Approximate values from a learned model for possibly hypothetical materials:

According to ML-r²SCAN, a (010)-oriented BiAlO3 surface in P21 (from the bulk band edges) has an ionization potential of 6.69 eV.
At the ML-r²SCAN level, a (110)-oriented TiGe2N4 surface in I-42d (from the bulk band edges) shows an ionization potential of 6.43 eV.
At the ML-r²SCAN level, a (100)-oriented Na2PdH4 surface in P42/mnm (from the bulk band edges) shows an ionization potential of 5.24 eV.
According to ML-r2SCAN+rVV10, a (0001)-oriented Fe2As2S5 surface in P-3m1 (from the bulk band edges) has an ionization potential of 5.22 eV.
At the ML-HSE06 level, a (001)-oriented Ag2AsOF5 surface in Imm2 (from the bulk band edges) shows an ionization potential of 7.94 eV.
At the ML-HSE06 level, a (10-1)-oriented Ba2CaSbAs surface in P21/m (from the bulk band edges) shows an ionization potential of 3.37 eV.
According to ML-HSE06, a (10-10)-oriented Ca4Ta2O9 surface in P63/m (from the bulk band edges) has an ionization potential of 6.03 eV.
At the ML-HSE06 level, a (10-10)-oriented CsAcTe2 surface in P63/mmc (from the bulk band edges) shows an ionization potential of 4.69 eV.